compound; space group; system; method; remark; result
Pb3CaCl4F4; P4mm, tetragonal; -; ML-HSE06; -; estimated energy band gap 4.67 eV
melt-quenched amorphous (SiO2)0.78(SnO2)0.22; -; -; ML-r2SCAN+rVV10; a learned potential made the glass; Young's modulus of elasticity 67 GPa
amorphous Si95Ni5 oxide; -; -; ML-r2SCAN; a learned potential made the glass; static dielectric constant 3.88
InCu15; Pm-3m, cubic; -; ML-r2SCAN; -; mean linear CTE at 300 K 16.0 10⁻⁶/K
SrLa4V2RuWO16; P-1, triclinic; -; ML-DD-RSH-CAM with spin-orbit coupling; -; estimated energy band gap 2.21 eV
ML WSSe (S side down)/NiAl(110); -; -; ML-r2SCAN+rVV10; -; unrelaxed work of separation W_sep 0.65 J m⁻²
Ti2Al6Si; C2/m; Si migration by the vacancy mechanism, path: the easiest; ML-r2SCAN on a learned potential's paths; -; barrier height for migration 1.33 eV
CdFe10O16; R3m; -; ML-r2SCAN; without LO-TO splitting; highest-frequency Γ mode without LO–TO splitting 701 cm⁻¹
cubic ZrOS(100)/hexagonal ZnO(11-20) interface; -; -; ML-r2SCAN+rVV10 with HSE06 band edges; -; VBM of ZrOS relative to ZnO 0.70 eV
Zr40Sn7Au21; P-31m, trigonal; (10-11) surface; an ML model of the study of adsorption in HSE06 (starting from r2SCAN's structures); -; CO adsorption energy (HSE06) -3.04 eV
melt-quenched amorphous Hf0.6Si0.24Zr0.16O1.263N0.491; -; -; ML-r2SCAN+rVV10; a learned potential made the glass; energy of formation from the elements -2.93 eV/atom
La3Ca2Ba3; Immm, orthorhombic; -; ML-r2SCAN; -; bulk modulus K 14.4 GPa
Ag2CuGeTe4; I-4, tetragonal; -; ML-r2SCAN; -; estimated energy band gap 0.00 eV
Y2Bi2Ti3O12; Fmm2, orthorhombic; -; ML-r2SCAN; without LO-TO splitting; highest-frequency Γ mode without LO–TO splitting 844 cm⁻¹
Be3Zn4Cd2Te4O8; C2/c, monoclinic; -; ML-r2SCAN+U; -; shear modulus 28.8 GPa
In0.1875Ga0.8125As0.5Sb0.5/GaP0.3125Sb0.6875 on InP(110); -; -; ML-HSE06 with spin–orbit coupling; this method failed a lab check; CBM of GaP0.3125Sb0.6875 relative to In0.1875Ga0.8125As0.5Sb0.5 0.28 eV